# Predictions of a model fitted to DFT

film of TiCu₂Al on aluminum phosphide (110) / ML-r²SCAN / γ_int 1.10 J/m^2
Si₆₁Sb₃₁Se₈ glass / ML-HSE (remark: a learned potential made the glass) / estimated bandgap energy with band tails omitted 1.59 eV
rubidium germanium triiodide (RbGeI₃) (space group P2₁2₁2₁), (100)-oriented surface / ML-r²SCAN / ionization potential 5.93 eV
sodium metatantalate (NaTaO₃) (space group P4/mbm) / ML-r²SCAN / high-frequency dielectric constant ε∞ 4.71
Ti₂WZn (space group P4/mmm) / ML-r²SCAN / ωp 4.53 eV
Pt₂Te₃(0001) (space group R-3m) / ML-RPBE / DFT-RPBE OOH adsorption energy 4.64 eV
C₁₄H₁₅IO₄Zn (space group P-1) / ML-r2SCAN+rVV10 / CBM effective mass 6.7 m₀
As₂CuGe₃NbO₁₄ (space group C2) / ML-r²SCAN (remark: without LO-TO splitting) / top zone-centre optical mode 926 1/cm
film of MgIr₂ on 3C-SiC(001) / ML-r2SCAN with HSE06 band edges (remark: this method failed a lab check) / barrier height ΦBn 0.60 eV
junction between strontium zirconate and K₀.₅Na₀.₅Ta₀.₅Nb₀.₅O₃ on a (001) BaZrO₃ substrate / an ML model of a dielectric-dependent hybrid + SOC (remark: this method failed a lab check) / valence band lineup (SrZrO₃ measured from K₀.₅Na₀.₅Ta₀.₅Nb₀.₅O₃) -0.70 eV
zirconium silicon telluride/1L-ZrSe₂ contact / ML-r2SCAN+rVV10 with HSE06 band edges (remark: this method failed a lab check) / barrier height ΦBn 0.28 eV
GaN₃Sr₃ (space group P4/mmm), point defect Gaᵢ / ML-HSE (remark: further charges may be stable) / charge-state transition level (+/0) referenced to the VBM 1.01 eV
Ga₂Ge₅Ni₄(0001) (space group R-3m) / ML-RPBE / RPBE-calculated carbon adsorption energy ΔE_C* 4.00 eV
HIReTe (space group R3m) / ML-r2SCAN+rVV10 / valence-band hole effective mass 1.10 m₀
Ge₁₆Sb₂₄Se₆₀ glass / ML-r2SCAN+rVV10 (remark: a learned potential made the glass) / mass density (ρ) 4.81 g cm⁻³
CI₄K₅ (space group P-1) / ML-r²SCAN / B0 11.6 GPa
K3PtP2 (space group C2/c) / ML-r2SCAN+rVV10 / estimated energy gap 0.00 eV
junction between β-(AlₓIn₁₋ₓ)₂O₃ (x = 0.75) and β-Ga₂O₃ on a (−201) β-Al₁.₂₅Ga₀.₇₅O₃ substrate / an ML model of a dielectric-dependent hybrid + SOC (remark: this method failed a lab check) / valence band lineup (β-Al₁.₅In₀.₅O₃ measured from β-Ga₂O₃) 0.02 eV
In0.375Al0.625As0.8125P0.1875/In0.5625Al0.125Ga0.3125As on In0.25Ga0.75As(001) / ML-HSE06 + SOC (remark: this method failed a lab check) / valence band lineup (In₀.₃₇₅Al₀.₆₂₅As₀.₈₁₂₅P₀.₁₈₇₅ measured from In₀.₅₆₂₅Al₀.₁₂₅Ga₀.₃₁₂₅As) -0.40 eV
monolayer InSe on Ru(11-20) / ML-r2SCAN+rVV10 / unrelaxed work of adhesion 4.27 J/m^2
Si₀.₇₄Ba₀.₂Zr₀.₀₆O₁.₄₇N₀.₂₂ glass / ML-r2SCAN with HSE06's shift (remark: a learned potential made the glass; this method failed a lab check) / estimated Tauc gap 5.12 eV
F₁₀K₂Na₂PbSn (space group Cmcm) / ML-r2SCAN+rVV10 / estimated energy gap 5.05 eV
DyPtGa (space group Pnma), (211) surface / ML-r²SCAN / γ_surf 1.36 J/m^2
La12ZnIn5 (space group Immm) / ML-r²SCAN / estimated energy gap 0.00 eV
barium diselenide (BaSe₂) (space group C2/c), point defect N(Se) / ML-r2SCAN+rVV10 with HSE06 band edges (remark: further charges may be stable) / charge-state transition level (0/−) referenced to the VBM 1.23 eV
O₆Th₂Zr(0001) (space group P-3m1) / ML-r²SCAN / ionization potential 6.10 eV
film of YIn₃ on 4H-SiC(0001) / ML-r2SCAN with HSE06 band edges (remark: this method failed a lab check) / barrier height ΦBn 1.24 eV
Cl₈Cs₆Pb (space group R-3) / ML-r2SCAN+rVV10 / CBM effective mass 3.1 m₀
95.3ZrO₂·4.7La₂O₃ glass / ML-r2SCAN+rVV10 (remark: a learned potential made the glass) / elastic modulus 133 GPa
AlCGeN (space group R3m), temperature: 300 / ML-r²SCAN / lattice contribution to the thermal conductivity at room temperature (directional average, single isotope per element, r2SCAN + BTE) 226 W m-1 K-1
I₆Pb₅S₂ (space group C2/m), neutral point defect V(Pb), Pb-rich chemical potentials / ML-r2SCAN+rVV10 / energy of formation 2.81 eV
Fm-3m Cu(100) on F-43m ScSnSb(110) / ML-r2SCAN+rVV10 with HSE06 band edges (remark: this method failed a lab check) / barrier height ΦBn 0.45 eV